ML estimates for known or invented materials:

We ran ML-r2SCAN on K2Sn2SbRuI2O16 [P6322] and found that its electronic polarizability is 36.6 Å³ per formula unit.
When strontium chromium niobium oxide (Sr2CrNbO6) [C2/m] is calculated with ML-HSE06, the electronic polarizability is 16.1 Å³ per formula unit.
When Li2MgSiTe4 [I-4] is calculated with ML-r2SCAN and r2SCAN+rVV10, the electronic polarizability is 34.6 Å³ per formula unit.
When ZnBAsS [R3m] is calculated with ML-r2SCAN, the electronic polarizability is 10.2 Å³ per formula unit.
When V2WO7 [P-1] is calculated with ML-HSE06, the electronic polarizability is 17.4 Å³ per formula unit.
When europium oxide (EuO2) [C2/m] is calculated with ML-r2SCAN+U and HSE06, the electronic polarizability is 5.66 Å³ per formula unit.
When Ga5P3Se3 [Ibam] is calculated with ML-r2SCAN, the electronic polarizability is 42.9 Å³ per formula unit.
We ran ML-r2SCAN on Ba2Bi5F17Te3 [C2] and found that its electronic polarizability is 59.3 Å³ per formula unit.
When copper chromium oxide (Cu3Cr2O9) [Pnma] is calculated with ML-r2SCAN and HSE06, the electronic polarizability is 22.7 Å³ per formula unit.
We ran ML-HSE06 on dicalcium silicate [P21/m] and found that its electronic polarizability is 8.4 Å³ per formula unit.
We ran ML-r2SCAN on BiF6NO [P-1] and found that its electronic polarizability is 9.5 Å³ per formula unit.
When CoGe10H16O10 [I41/a] is calculated with ML-HSE06, the electronic polarizability is 46.2 Å³ per formula unit.
When Ge2In2O13Y4 [P21/m] is calculated with ML-HSE06, the electronic polarizability is 31.4 Å³ per formula unit.
We ran ML-r2SCAN on AlO6SbTe [P1] and found that its electronic polarizability is 13.2 Å³ per formula unit.
When Ca4F6O [P212121] is calculated with ML-HSE06, the electronic polarizability is 10.8 Å³ per formula unit.
We ran ML-HSE06 on O6S2Te3Tl2 [I41/a] and found that its electronic polarizability is 37.0 Å³ per formula unit.
When GdGaTeO6 [P312] is calculated with ML-HSE06, the electronic polarizability is 12.0 Å³ per formula unit.
We ran ML-HSE06 on copper scandium oxide (CuSc3O6) [C2/m] and found that its electronic polarizability is 15.6 Å³ per formula unit.
When tin niobate [C2/m] is calculated with ML-HSE06, the electronic polarizability is 17.6 Å³ per formula unit.
When Ca3Ge2O7 [Ima2] is calculated with ML-r2SCAN, the electronic polarizability is 15.8 Å³ per formula unit.
When BaSiTeO6 [P-31c] is calculated with ML-r2SCAN, the electronic polarizability is 12.5 Å³ per formula unit.
We ran ML-HSE06 on magnesium mercury rhenium sulfide (Mg8Hg3ReS12) [P1] and found that its electronic polarizability is 60.4 Å³ per formula unit.
We ran ML-HSE06 on zinc ruthenium platinum oxide (ZnRuPtO5) [P-1] and found that its electronic polarizability is 15.6 Å³ per formula unit.
We ran ML-HSE06 on Ge2MnS14Y6 [P3] and found that its electronic polarizability is 75 Å³ per formula unit.